# A fitted model's guesses for known or invented materials (not calculations)

[ML-r2SCAN meta-GGA] interface between Au3Sr and amorphous Al2O3, interfacial oxygen 2 nm⁻² (remark: a learned potential made the glass; this method failed a lab check): EWF = 4.2 eV
[ML-r2SCAN meta-GGA] interface between CuPd and amorphous Al2O3 (remark: a learned potential made the glass; this method failed a lab check): EWF = 4.8 eV